Estimates, from a fitted model

# ML-estimated elastic constant C12 [GPa]; ML-estimated highest Γ-point phonon frequency [cm⁻¹]; ML-estimated thermal conductivity [W/(m K)]; ML-estimated enthalpy of formation ΔH_f [eV/atom]
Mo₀.₈W₀.₂O₀.₉₈ = 165 580 16.1 -1.47
Sm₂CdS₄ = 56 320 2.34 -1.87
Co₂CuPt = 167 260 66 -0.07
Ce₀.₄Tb₀.₆P = 31.7 290 2.43 -1.73
Ba₂Sb₂Te₅ = 18.9 160 0.73 -0.94
Na₃Tm₃HgO₇ = 63 590 1.97 -2.79
Fe₀.₉₅Sr₀.₀₅CO₃ = 112 1400 3.78 -1.61
LaMn₂ = 25.2 240 3.41 -0.03
KBe2Cl5 = 8.9 640 1.51 -1.90
Mo₃Sb₂.₈₄Te₄.₁₆ = 45.1 280 3.18 -0.24
Er3K3Mg2B2O11 = 62 1100 1.94 -3.14
K3SrYCl8 = 12.7 280 0.82 -2.53
GdCs3O3 = 17.5 440 0.90 -2.20
Ba3Ga2Si3O12 (Ia-3d) = 77 980 3.27 -3.12
Ag0.96Tl0.04 = 83 170 186 0.01
TaNbPd (Im3̄m) = 172 250 24.4 -0.22
KRbF₂ (Fm3̄m) = 14.9 200 2.16 -2.91
BiCO₃ = 57 1400 1.50 -1.36
Y₀.₆₃Er₀.₃₇Fe₂ = 63 270 11.3 -0.13
Nb0.279Mo0.732Co1.8896Rh0.0995 = 178 300 18.7 -0.10
LuNi₂B₂N = 160 1000 22.0 -0.77
Ni₃Sb₇ = 56 240 34.3 -0.21
TiGe0.05B1.92 = 63 890 87 -1.07